(10$\bar{1}$1) alpha-AlAsO$_{4}$ surface by ML-r2SCAN meta-GGA → energy of filled surface states above the top of the valence band 1.11 eV
(0001) F$_{6}$GeZn surface [#148] by ML-r2SCAN meta-GGA → energy of filled surface states above the top of the valence band 0.65 eV
(10$\bar{1}$2) CrCuSe$_{2}$ surface [#194] by ML-r2SCAN meta-GGA → energy of filled surface states above the top of the valence band 0.178 eV
Cs2SbF5 [Cmcm], (001) surface by ML-r2SCAN meta-GGA → energy of filled surface states above the top of the valence band 0.199 eV
(101) Bi$_{2}$O$_{12}$Sr$_{2}$Ti$_{3}$Zn surface [#101] by ML-r2SCAN meta-GGA → energy of filled surface states above the top of the valence band 0.225 eV
(013) FeOSeSr surface [#62] by ML-r2SCAN meta-GGA → energy of filled surface states above the top of the valence band 0.246 eV
(10$\bar{1}$) CdO$_{4}$Te surface [#13] by ML-r2SCAN meta-GGA → energy of filled surface states above the top of the valence band 0.340 eV
(110) Gd$_{2}$O$_{7}$Si$_{2}$ surface [#12] by ML-r2SCAN meta-GGA → energy of filled surface states above the top of the valence band 0.405 eV
(001) GeO$_{5}$Y$_{2}$ surface [#15] by ML-r2SCAN meta-GGA → energy of filled surface states above the top of the valence band 0.201 eV
(001) S$_{4}$Y$_{2}$Zn surface [#62] by ML-r2SCAN+rVV10 → energy of filled surface states above the top of the valence band 0.200 eV
(201) BeGa$_{2}$O$_{7}$Sm$_{2}$ surface [#113] by ML-r2SCAN meta-GGA → energy of filled surface states above the top of the valence band 0.512 eV
InCrF6 [C2/m], (11-1) surface by ML-r2SCAN+U → energy of filled surface states above the top of the valence band 0.67 eV
(011) ordered Ba$_{0.5}$Ca$_{0.5}$Mo$_{2}$O$_{7}$ surface [#14] by ML-r2SCAN meta-GGA → energy of filled surface states above the top of the valence band 0.366 eV
Cs2USeO7 (010) surface [Ama2, no. 40] by ML-r2SCAN meta-GGA → energy of filled surface states above the top of the valence band 0.434 eV
(01$\bar{1}$2) B$_{2}$GaO$_{12}$P$_{3}$ surface [#167] by ML-r2SCAN meta-GGA → energy of filled surface states above the top of the valence band 1.61 eV
(100) ordered Hf$_{0.875}$Ti$_{0.125}$O$_{2}$ surface [#4] by ML-r2SCAN meta-GGA → energy of filled surface states above the top of the valence band 0.326 eV
(01$\bar{1}$1) OSeZn$_{2}$ surface [#143] by ML-r2SCAN meta-GGA → energy of filled surface states above the top of the valence band 0.267 eV
(110) rock-salt CdO surface by ML-r2SCAN+U → energy of filled surface states above the top of the valence band 0.335 eV
(010) GeSn$_{2}$Sr$_{6}$ surface [#12] by ML-r2SCAN meta-GGA → energy of filled surface states above the top of the valence band 0.144 eV
(010) CaGe$_{2}$Te$_{6}$Zn surface [#15] by ML-r2SCAN meta-GGA → energy of filled surface states above the top of the valence band 0.169 eV
(10$\bar{2}$) CrKO$_{7}$Ta$_{2}$ surface [#14] by ML-r2SCAN+U → energy of filled surface states above the top of the valence band 0.79 eV
(10$\bar{1}$0) Ga$_{3}$Mg$_{3}$NbO$_{14}$Si$_{2}$ surface [#150] by ML-r2SCAN meta-GGA → energy of filled surface states above the top of the valence band 0.84 eV
(0001) As$_{3}$Ba$_{5}$FO$_{12}$ surface [#176] by ML-r2SCAN meta-GGA → energy of filled surface states above the top of the valence band 0.157 eV
(100) AlCsH$_{2}$ surface [#63] by ML-r2SCAN meta-GGA → energy of filled surface states above the top of the valence band 0.174 eV
(100) Hf$_{4}$O$_{9}$V$_{2}$ surface [#62] by ML-r2SCAN+U → energy of filled surface states above the top of the valence band 0.187 eV
(100) Al$_{2}$Ba$_{2}$Hf$_{3}$MgO$_{12}$ surface [#2] by ML-r2SCAN meta-GGA → energy of filled surface states above the top of the valence band 0.477 eV
(10$\bar{1}$0) S$_{4}$Sn$_{3}$Te$_{2}$ surface [#194] by ML-r2SCAN+rVV10 → energy of filled surface states above the top of the valence band 0.216 eV
C20H18O [P-1], (010) surface by ML-r2SCAN meta-GGA → energy of filled surface states above the top of the valence band 0.149 eV
(001) AlN$_{3}$Sr surface [#2] by ML-r2SCAN+U → energy of filled surface states above the top of the valence band 0.196 eV
Zn3(BO3)(AsO4) [Cm], (001) surface by ML-r2SCAN meta-GGA → energy of filled surface states above the top of the valence band 0.298 eV
(001) GaN$_{3}$Nd$_{2}$ surface [#15] by ML-r2SCAN meta-GGA → energy of filled surface states above the top of the valence band 0.200 eV
(10$\bar{1}$1) Au$_{3}$F$_{12}$Nd surface [#167] by ML-r2SCAN meta-GGA → energy of filled surface states above the top of the valence band 0.58 eV